Estimated by a model fitted to DFT

{"formula": "wurtzite GaN", "case": "complex of oxygen at a nitrogen site and a gallium interstitial", "xc": "ML-HSE06", "charge-conserving binding energy for O_N(+1) + Ga_i(+1) + 2 e⁻ → O_N–Ga_i(0) [eV]": 0.82}
{"formula": "4H-SiC", "sg": "P63mc", "case": "O interstitial immediately neighbouring the N-on-Si substitution", "xc": "ML-HSE06", "remark": "shallow levels aren't counted", "position of the +1/-1 level above the VBM [eV]": 1.74}
{"formula": "monoclinic HfO2", "sg": "P21/c", "case": "N_O-Be_i pair", "xc": "ML-HSE06", "fixed-charge binding energy for N_O(-1) + Be_i(0) → N_O–Be_i(-1) [eV]": 0.27}
{"formula": "α-quartz SiO2", "case": "As_O-O_i complex", "xc": "estimated HSE06", "reaction energy gain for As_O(-1) + O_i(-2) → As_O–O_i(-3) [eV]": -0.72}
{"formula": "θ-Al2O3", "case": "complex of Li at an Al site and a Mg atom occupying an Al site", "xc": "ML-HSE06", "binding energy (attraction positive) for Li_Al(0) + Mg_Al(-1) → Li_Al–Mg_Al(-1) [eV]": 0.29}
{"formula": "litharge-type SnO", "case": "Sr_Sn substitutional defect next to N on the O sublattice", "xc": "estimated HSE06", "remark": "shallow levels aren't counted", "transition level above valence band (0/-1) [eV]": 0.32}
{"formula": "zinc-blende GaSb", "sg": "F-43m", "case": "C on Ga's site next to a vacancy of Ga", "xc": "estimated HSE06", "remark": "shallow levels aren't counted", "transition level above valence band (-1/-2) [eV]": 0.22}
{"formula": "zinc-blende ZnSe", "sg": "F-43m", "case": "complex of an Al_Zn substitution and C in place of one Se atom", "xc": "ML-estimated HSE06", "pair binding energy (Al_Zn(+1) + C_Se(-1) → Al_Zn–C_Se(0)) [eV]": 0.86}
{"formula": "wurtzite BeO", "sg": "P63mc", "case": "1NN complex of La occupying one Be site with one F atom in place of a host O atom", "xc": "ML-estimated HSE06", "fixed-charge binding energy (q = -2) [eV]": 4.28}
{"formula": "C", "sg": "Fd-3m", "case": "Bi on the C site next to Si on the C site", "xc": "ML-HSE06", "remark": "shallow levels aren't counted", "energy of the +2/+1 transition below the conduction band bottom [eV]": 5.2}
{"formula": "hexagonal BN", "case": "Al_B-Sc_B pair", "xc": "surrogate HSE06", "binding energy of the complex formed via Al_B(-2) + Sc_B(0) → Al_B–Sc_B(-2) [eV]": 0.95}
{"formula": "zinc-blende GaP", "case": "F substituting P and migrating via a P vacancy in charge state -1", "xc": "ML-predicted r2SCAN", "migration enthalpy [eV]": 2.69}